This document contains no calculations or measurements, only machine-learned estimates of what each named method would give. Some random noise has been added.

The short answer is that the ML-HSE06 defect binding energy (pair and separate parts all uncharged, positive means bound) for the defect formed when the Se vacancy captures one W atom adsorbed on the sheet in monolayer WSe2 is 1.6 eV.
Method: ML-HSE06; property: binding energy (positive if they attract) (between neutral defects); structure: the (Pt<sub>i</sub>–Sc<sub>i</sub>) defect complex in rutile (titanium(IV) oxide); value: about -0.3 eV.
ML-HSE06 complex binding energy (neutral defects, > 0 is attractive) for the Fᵢ–Zr_Sc pair in cubic scandium oxide (Ia-3): about 5.3 eV.
The pairing energy for neutral defects (energy cost of separating the pair) that ML-HSE06 assigns to Bi on O's site next to Sr on Ce's site in ceria (CeO2) (Fm-3m) is about 1.7 eV.
For the Sb_Si–Cr_i complex in 4H-silicon carbide (P63mc, No. 186), the binding energy (positive if they attract) (between neutral defects) at the ML-HSE06 level of theory is 0.54 eV.
Here the neutral-pair binding energy for an extra Zr atom on the monolayer and N substituting for S on neighbouring sites in monolayer MoS2 is given by ML-HSE06 as about 2.4 eV.
For the binding energy of the complex (energy cost of separating the pair) for neutral defects for an antimony–carbon defect pair (Sb$_{\mathrm{C}}$–C$_{\mathrm{i}}$) in 4H-carborundum (P6$_3$mc, hexagonal), the ML-HSE06 value is 1.40 eV.
Question: For the As_C-F_i associate in zinc-blende SiC, what is the E_bind (neutral defects, positive if bound) in ML-HSE06? Answer: 2.1 eV.
The association energy (energy cost of separating the pair) for neutral defects obtained with ML-HSE06 for the Bi–Bi complex ($\mathrm{Bi_{N}}$–$\mathrm{Bi_{Ga}}$) in GaN is 0.50 eV.
This section concerns the Al-In pair (Al<sub>i</sub>–In<sub>Ga</sub>) in cubic gallium(III) arsenide, whose association energy for neutral defects (energy cost of separating the pair) in ML-HSE06 is 0.4 eV.
In the case of interstitial Hf next to interstitial Ru in 3C-SiC (F-43m), the binding energy E$_{b}$ (positive means attraction) for neutral pair from neutral constituents from ML-HSE06 is 2.99 eV.
For a system consisting of the Tiᵢ–P_{Al} pair in θ-alumina, the ML-HSE06 binding energy of the complex (positive = bound) for neutral pair from neutral constituents is about 3.6 eV.
In this work, the association energy (energy released on pairing) for neutral defects for the B$_{i}$–Fe$_{La}$ center in hexagonal lanthanum sesquioxide at the ML-HSE06 level is 4.0 eV.
Checked the ML-HSE06 pair binding energy (neutral pair from neutral constituents, energy released on pairing) for interstitial Fe next to interstitial Li in wurtzite ZnO (P63mc) and got about 0.9 eV.
